Rough figures, taken from calculations and perturbed at random

wurtzite AlN [P63mc], Ca on Al's site next to O on N's site; approximate HSE06; binding energy of the complex (Ca_{Al}⁰ + O_{N}⁺ → (Ca_{Al}–O_{N})⁺, positive = bound): 1.29 eV
4H-silicon carbide [No. 186], nearest-neighbor O_{C}–V_{C} pair; approximate HSE06; binding energy of the complex (O_{C}²⁺ + V_{C}²⁺ → (O_{C}–V_{C})⁴⁺, positive = bound): -1.17 eV
cubic yttrium(III) oxide, nearest-neighbor Ge_{Y}–N_{O} pair; approximate HSE06; binding energy of the complex (Ge_{Y}⁺ + N_{O}³⁺ → (Ge_{Y}–N_{O})⁴⁺, positive = bound): 0.95 eV
HZO [No. 7], nearest-neighbor Ga_{Hf}–W_{Hf} pair, an ordered alloy; approximate HSE06 (remark: some electrons of Ga_Hf–W_Hf(-4) may be the host's own; some electrons of W_Hf(-3) may be the host's own; a level of Ga_Hf–W_Hf may be missing); binding energy of the complex (Ga_{Hf}⁻ + W_{Hf}³⁻ → (Ga_{Hf}–W_{Hf})⁴⁻, positive = bound): -0.15 eV
corundum (aluminium oxide), nearest-neighbor C_{Al}–Ge_{Al} pair; approximate HSE06 (remark: C_Al–Ge_Al(-4) can rearrange into a lower defect; C_Al–Ge_Al(-4) has rearranged away from the named sites; the host may rearrange around C_Al–Ge_Al(-4); C_Al–Ge_Al(-4) may not be converged; the host may rearrange around C_Al(-3)); binding energy of the complex (C_{Al}³⁻ + Ge_{Al}⁻ → (C_{Al}–Ge_{Al})⁴⁻, positive = bound): 1.15 eV
monoclinic hafnium dioxide [No. 14], nearest-neighbor Al_{Hf}–H_{i} pair; approximate HSE06; binding energy of the complex (Al_{Hf}⁰ + H_{i}⁺ → (Al_{Hf}–H_{i})⁺, positive = bound): 0.13 eV
zincblende gallium(III) phosphide, nearest-neighbor O_{P}–V_{Ga} pair; approximate HSE06 (remark: v_Ga can rearrange into a lower defect); binding energy of the complex (O_{P}⁺ + V_{Ga}⁻ → (O_{P}–V_{Ga})⁰, positive = bound): 2.18 eV
monoclinic ZrO2 [P21/c], Cl on O's site next to N on O's site; approximate HSE06 (remark: Cl_O–N_O(+5) may not be converged); binding energy of the complex (Cl_{O}⁺ + N_{O}⁴⁺ → (Cl_{O}–N_{O})⁵⁺, positive = bound): 0.01 eV
alpha-quartz SiO2 [P3221], Hf on Si's site next to interstitial Li; approximate HSE06; binding energy of the complex (neutral defects, positive = bound): 1.43 eV
hexagonal gallium(III) nitride, nearest-neighbor Ca_{Ga}–V_{Ga} pair; approximate HSE06 (remark: Ca_Ga–v_Ga(+2) can rearrange into a lower defect; the host may rearrange around Ca_Ga–v_Ga(+2); Ca_Ga–v_Ga can rearrange into a lower defect); binding energy of the complex (Ca_{Ga}⁺ + V_{Ga}⁺ → (Ca_{Ga}–V_{Ga})²⁺, positive = bound): 3.17 eV
β-silicon nitride, nearest-neighbor C_{N}–V_{N} pair; approximate HSE06; binding energy of the complex (C_{N}⁻ + V_{N}²⁻ → (C_{N}–V_{N})³⁻, positive = bound): -0.65 eV
zincblende gallium(III) arsenide [No. 216], nearest-neighbor Mg_{Ga}–Te_{As} pair; approximate HSE06; binding energy of the complex (Mg_{Ga}⁻ + Te_{As}⁺ → (Mg_{Ga}–Te_{As})⁰, positive = bound): 0.4 eV
rutile germanium oxide, nearest-neighbor V_{Ge}–V_{O} pair; approximate HSE06 (remark: v_Ge–v_O(+2) can rearrange into a lower defect; the host may rearrange around v_Ge–v_O(+2); a lower state of v_Ge–v_O(+2) may be missing; v_Ge–v_O can rearrange into a lower defect; v_Ge(0) can rearrange into a lower defect; the host may rearrange around v_Ge(0); v_Ge can rearrange into a lower defect); binding energy of the complex (V_{Ge}⁰ + V_{O}²⁺ → (V_{Ge}–V_{O})²⁺, positive = bound): 2.09 eV
diamond cubic silicon [No. 227], nearest-neighbor Ga_{Si}–Mn_{i} pair; approximate HSE06; binding energy of the complex (Fermi energy at the valence band edge, positive = bound): 0.62 eV
2H-tungsten diselenide, nearest-neighbor Cl_{Se}–N_{Se} pair; approximate HSE06; binding energy of the complex (Cl_{Se}⁺ + N_{Se}⁻ → (Cl_{Se}–N_{Se})⁰, positive = bound): 0.83 eV
diamond-cubic Ge [Fd-3m], As on Ge's site next to interstitial H; approximate HSE06; binding energy of the complex (As_{Ge}⁺ + H_{i}⁻ → (As_{Ge}–H_{i})⁰, positive = bound): 0.47 eV